hexagonal Hf3AlB8 in P6/mmm / ML-r2SCAN / rigidity modulus 193 GPa